Surrogate-model predictions

ML-predicted r2SCAN+rVV10 gives cubic YZn(110)/orthorhombic Ti<sub>3</sub>B<sub>4</sub>(001) a work of interfacial separation of 2.55 J/m^2.
ML-predicted r2SCAN+rVV10 gives hexagonal Re(10-10)/orthorhombic Cs<sub>2</sub>S<sub>3</sub>(110) (remark: this method failed a lab check: work of separation) a work of interfacial separation of 1.22 J/m^2.
ML-predicted r2SCAN+rVV10 gives tetragonal TiAl<sub>3</sub>(112)/cubic FeNi<sub>3</sub>(110) a work of interfacial separation of 4.51 J/m^2.
ML-predicted r2SCAN+rVV10 predicts that cubic YZn(100)/fcc Pt(111) has a work of interfacial separation of 4.95 J/m^2.
ML-predicted r2SCAN+rVV10 predicts that P-421c Pd4S(001) on R-3c InF3(10-11) (remark: this method failed a lab check: work of separation) has a work of interfacial separation of 1.3 J/m^2.
ML-predicted r2SCAN+rVV10 gives hexagonal Co(0001)/monoclinic In<sub>2</sub>Ge<sub>2</sub>O<sub>7</sub>(010) (remark: this method failed a lab check: work of separation) a work of interfacial separation of 1.54 J/m^2.
ML-predicted r2SCAN+rVV10 gives tetragonal BaNb<sub>7</sub>O<sub>9</sub>(001)/hexagonal Hf(10-11) a work of interfacial separation of 2.84 J/m^2.
ML-predicted r2SCAN+rVV10 predicts that cubic V<sub>3</sub>Sn(100)/hcp Os(0001) has a work of interfacial separation of 4.67 J/m^2.
ML-predicted r2SCAN+rVV10 predicts that hexagonal Zr<sub>5</sub>Al<sub>3</sub>C(0001)/orthorhombic Cs<sub>2</sub>Se<sub>3</sub>(110) (remark: this method failed a lab check: work of separation) has a work of interfacial separation of 2.21 J/m^2.
ML-predicted r2SCAN+rVV10 predicts that rhombohedral Bi<sub>4</sub>Se<sub>3</sub>(0001)/trigonal AgScSe<sub>2</sub>(10-12) (remark: this method failed a lab check: work of separation) has a work of interfacial separation of 0.42 J/m^2.
ML-predicted r2SCAN+rVV10 predicts that R32 Ni3S2(10-11) on Fm-3m NaBr(100) (remark: this method failed a lab check: work of separation) has a work of interfacial separation of 0.67 J/m^2.
ML-predicted r2SCAN+rVV10 gives tetragonal TaAs(001)/cubic Cu<sub>3</sub>Au(110) a work of interfacial separation of 3.74 J/m^2.